1. FeTiNi in P4/nmm, #129, (001) surface: ML-RPBE H adsorption energy (RPBE) -0.5 eV
2. Co4Pd in C2/c, (10-2) surface: ML-RPBE H adsorption energy (RPBE) -0.4 eV
3. HfTi2Si6 in Cmcm, #63, (110) surface: an ML model of the study of adsorption in HSE06+D4 (starting from r2SCAN's structures) chlorine adsorption energy E_ads at the HSE06-D4 level -1.9 eV
4. ZnBeTe2 in Pmn21, #31, (021) surface: ML-RPBE O adsorption energy (RPBE) 0.8 eV
5. ZrMnCu2 in Im-3m, #229, (411) surface: an ML model of the study of adsorption in HSE06+D4 (starting from r2SCAN's structures) hydrogen adsorption energy E_ads at the HSE06-D4 level -1.0 eV
6. Na7Y7V9Pb14S16 in P1, #1, (10-1) surface: an ML model of the study of adsorption in HSE06+D4 (starting from r2SCAN's structures) oxygen adsorption energy E_ads at the HSE06-D4 level -0.8 eV
7. DyMn2Co3 in P63mc, #186, (21-31) surface: ML-BEEF-vdW, on RPBE's structures E_ads(O) from BEEF-vdW -2.0 eV
8. Cu2Se in Cmcm, #63, (010) surface: ML-RPBE N adsorption energy (RPBE) 2.5 eV
9. Hf9O2F4 in P-3c1, #165, (10-10) surface: ML-RPBE H adsorption energy (RPBE) -0.8 eV
10. NiGa in P4/mmm, (110) surface: ML-BEEF-vdW, on RPBE's structures E_ads(N) from BEEF-vdW 1.0 eV
11. Ba2GaAl2 in C2/m, #12, (001) surface: an ML model of the study of adsorption in HSE06+D4 (starting from r2SCAN+rVV10's structures) oxygen adsorption energy E_ads at the HSE06-D4 level -2.0 eV
12. MgCdSb4O12 in Cmmm, #65, (010) surface: ML-RPBE S adsorption energy (RPBE) 0.9 eV